Formula, Space group, Theory, Remark, Maximum zone-center phonon frequency (no LO-TO splitting) [cm⁻¹]
CrMnMg30O32, "P4/mmm, No. 123", ML-r2SCAN+U, without LO-TO splitting, 654